Surrogate-model predictions

1. ZrO2, Cu_Zr–V_Zr pair carrying total charge -6, monoclinic: ML-r2SCAN migration barrier 2.19 eV